Ta5N6(10-10) on K(100) | ML-r2SCAN+rVV10 (remark: this method failed a lab check) | interfacial work of separation 1.44 J/m²
GeSe(100) on Ta3N5(110) | ML-r2SCAN+rVV10 (remark: this method failed a lab check) | interfacial work of separation 0.68 J/m²
C2/m Al2O3(100) on P4/nmm SnO(001) | ML-r2SCAN+rVV10 (remark: this method failed a lab check) | interfacial work of separation 0.29 J/m²
Li(110) on HfSe3(001) | ML-r2SCAN+rVV10 (remark: this method failed a lab check) | interfacial work of separation 1.83 J/m²
Cu3PSe4(110) on CaTe(100) | ML-r2SCAN+rVV10 (remark: this method failed a lab check) | interfacial work of separation 0.36 J/m²
NiSi2(110) on SrCeN2(10-14) | ML-r2SCAN+rVV10 (remark: this method failed a lab check) | interfacial work of separation 1.52 J/m²
KNbO3(100) on monoclinic Ga2O3(100) | ML-r2SCAN+rVV10 (remark: this method failed a lab check) | interfacial work of separation 0.65 J/m²
KH(110) on Ba2Bi2O5(10-1) | ML-r2SCAN+rVV10 (remark: this method failed a lab check) | interfacial work of separation 0.61 J/m²
BaNbO3(110) on SrRuO3(101) | ML-r2SCAN+rVV10 (remark: this method failed a lab check) | interfacial work of separation 3.11 J/m²
P6/mmm VB2(10-12) on P63/mmc WSe2(0001) | ML-r2SCAN+rVV10 (remark: this method failed a lab check) | interfacial work of separation 1.14 J/m²
I4/mmm Ca4P2O(001) on Pn-3m Cu2O(110) | ML-r2SCAN+rVV10 (remark: this method failed a lab check) | interfacial work of separation 2.03 J/m²
SnTe(111) on BaCu4S3(011) | ML-r2SCAN+rVV10 (remark: this method failed a lab check) | interfacial work of separation 0.63 J/m²